| compound | symmetry | case | theory | remark | result |
|---|---|---|---|---|---|
| orthorhombic Co2O3 | Pbcn | H interstitial defect, at the chemical potential limit most favorable to the defect | ML-r2SCAN with HSE06 band edges | further charges may be stable | defect formation energy E^f for a mid-gap Fermi level 1.62 eV |
| monoclinic BeCd3Cu12S4O12 | C2/m | Be self-interstitial, at the chemical potential limit most favorable to the defect | ML-r2SCAN with HSE06 band edges | further charges may be stable | defect formation energy E^f for a mid-gap Fermi level 2.47 eV |
| monoclinic V2O5 | C2/m | Cu dopant on a vanadium site | an ML model of the study of a defect (r2SCAN+rVV10, against HSE06's band edges) | further charges may be stable | E_form (mid-gap Fermi level, growth conditions favoring the defect) 3.35 eV |
| monoclinic AuGaS2 | Cc | Br dopant on a S site, at the chemical potential limit most favorable to the defect | ML-r2SCAN with HSE06 band edges | further charges may be stable | defect formation energy E^f for a mid-gap Fermi level 1.74 eV |
| GaN | P63mc | Zr on Ga's site | an ML model of the study of a defect (r2SCAN, against HSE06's band edges) | further charges may be stable | E_form (mid-gap Fermi level, growth conditions favoring the defect) 0.91 eV |
| Mg5O3Se2 | P-42m | Mg vacancy, in the growth that favours it most | ML-r2SCAN with HSE06 band edges | further charges may be stable | defect formation energy E^f for a mid-gap Fermi level 2.08 eV |
| rhombohedral MgSi4C4 | R-3m | H interstitial defect, at the chemical potential limit most favorable to the defect | ML-r2SCAN with HSE06 band edges | further charges may be stable | defect formation energy E^f for a mid-gap Fermi level 2.09 eV |
| LTA-type zeolite SiO2 | - | Ga dopant on a Si site | an ML model of the study of a defect (r2SCAN, against HSE06's band edges) | further charges may be stable | E_form (mid-gap Fermi level, growth conditions favoring the defect) 0.82 eV |
| MgZnCd2Se4 | I-42m | Zn vacancy, in the growth that favours it most | ML-r2SCAN+rVV10 with HSE06 band edges | further charges may be stable | defect formation energy E^f for a mid-gap Fermi level 1.73 eV |
| rhombohedral Sr7Hf(BO3)6 | R-3 | H interstitial defect, at the chemical potential limit most favorable to the defect | ML-r2SCAN with HSE06 band edges | further charges may be stable | defect formation energy E^f for a mid-gap Fermi level 1.40 eV |
| orthorhombic GeP2 | Pbam | C dopant on a P site, at the chemical potential limit most favorable to the defect | ML-r2SCAN+rVV10 with HSE06 band edges | further charges may be stable | defect formation energy E^f for a mid-gap Fermi level 2.34 eV |
| orthorhombic Ba2SrAs4 | Fdd2 | Mo dopant on an As site, at the chemical potential limit most favorable to the defect | ML-r2SCAN+rVV10 with HSE06 band edges | further charges may be stable | defect formation energy E^f for a mid-gap Fermi level 3.88 eV |
| rhombohedral Rh2Ge3Se3 | R-3 | Sb dopant on a Ge site, at the chemical potential limit most favorable to the defect | ML-r2SCAN+rVV10 with HSE06 band edges | further charges may be stable | defect formation energy E^f for a mid-gap Fermi level 0.74 eV |
| tetragonal Cd5OSe4 | I-4m2 | Cd vacancy, at the chemical potential limit most favorable to the defect | ML-r2SCAN with HSE06 band edges | further charges may be stable | defect formation energy E^f for a mid-gap Fermi level 2.40 eV |
| Zn3(AsO4)2 | P21/c | interstitial H, in the growth that favours it most | ML-r2SCAN with HSE06 band edges | further charges may be stable | defect formation energy E^f for a mid-gap Fermi level 0.07 eV |
| tetragonal BiAsO4 | I41/amd | Si dopant on an As site | an ML model of the study of a defect (r2SCAN, against HSE06's band edges, with one trapped carrier's self-interaction removed) | further charges may be stable | E_form (mid-gap Fermi level, growth conditions favoring the defect) 0.01 eV |
| Cu3NbS4 | P-43m | interstitial H, in the growth that favours it most | ML-r2SCAN with HSE06 band edges | further charges may be stable | defect formation energy E^f for a mid-gap Fermi level 2.03 eV |
| hexagonal MoN2 | P-6m2 | P dopant on a N site | an ML model of the study of a defect (r2SCAN, against HSE06's band edges) | further charges may be stable | E_form (mid-gap Fermi level, growth conditions favoring the defect) 2.81 eV |
| In7GaP8 | F-43m | Mn on Ga's site, in the growth that favours it most | ML-r2SCAN+rVV10 with HSE06 band edges | further charges may be stable | defect formation energy E^f for a mid-gap Fermi level 0.43 eV |
| monoclinic Sr3Al2P4 | C2/c | Mg dopant on a P site, at the chemical potential limit most favorable to the defect | ML-r2SCAN with HSE06 band edges | further charges may be stable | defect formation energy E^f for a mid-gap Fermi level 2.06 eV |
| tetragonal SrHfN2 | P4/nmm | Sr-on-Hf antisite, at the chemical potential limit most favorable to the defect | ML-r2SCAN with HSE06 band edges | further charges may be stable | defect formation energy E^f for a mid-gap Fermi level 2.59 eV |
| BaSr4Ca3Be4P8 | Cmc21 | O on P's site, in the growth that favours it most | ML-r2SCAN with HSE06 band edges | further charges may be stable | defect formation energy E^f for a mid-gap Fermi level 0.95 eV |
| tetragonal Ca2SiO4 | I4/mmm | H interstitial defect | an ML model of the study of a defect (r2SCAN, against HSE06's band edges) | further charges may be stable | E_form (mid-gap Fermi level, growth conditions favoring the defect) 2.15 eV |
| monoclinic Ag2CdSiTe3Se | Cm | B dopant on a Te site | an ML model of the study of a defect (r2SCAN+rVV10, against HSE06's band edges) | further charges may be stable | E_form (mid-gap Fermi level, growth conditions favoring the defect) 2.93 eV |
| orthorhombic InS | Pnnm | N dopant on a S site | an ML model of the study of a defect (r2SCAN, against HSE06's band edges) | further charges may be stable | E_form (mid-gap Fermi level, growth conditions favoring the defect) 2.39 eV |
| tetragonal AgCu9Be5Si5Te20 | I-4 | H interstitial defect | an ML model of the study of a defect (r2SCAN+rVV10, against HSE06's band edges) | further charges may be stable | E_form (mid-gap Fermi level, growth conditions favoring the defect) 1.32 eV |
| tetragonal Mg2CdZn2S5 | I-4m2 | S vacancy | an ML model of the study of a defect (r2SCAN, against HSE06's band edges) | further charges may be stable | E_form (mid-gap Fermi level, growth conditions favoring the defect) 1.72 eV |
| Sc2O3 | C2/m | Zr on Sc's site, in the growth that favours it most | ML-r2SCAN with HSE06 band edges | further charges may be stable | defect formation energy E^f for a mid-gap Fermi level -1.44 eV |
| tetragonal MgIn2SnAs4 | I-42m | Ge dopant on an As site, at the chemical potential limit most favorable to the defect | ML-r2SCAN+rVV10 with HSE06 band edges | further charges may be stable | defect formation energy E^f for a mid-gap Fermi level 1.29 eV |
| monoclinic Ba2SiSe4 | P21/m | Na dopant on a Ba site, at the chemical potential limit most favorable to the defect | ML-r2SCAN+rVV10 with HSE06 band edges | further charges may be stable | defect formation energy E^f for a mid-gap Fermi level -0.47 eV |
| orthorhombic Ba2Si5N8 | Pmn21 | C dopant on a N site, at the chemical potential limit most favorable to the defect | ML-r2SCAN with HSE06 band edges | further charges may be stable | defect formation energy E^f for a mid-gap Fermi level 1.14 eV |
| monoclinic CaMg3Ga8Ge4O24 | C2/c | Ge-on-Ca antisite, at the chemical potential limit most favorable to the defect | ML-r2SCAN with HSE06 band edges | further charges may be stable | defect formation energy E^f for a mid-gap Fermi level 0.78 eV |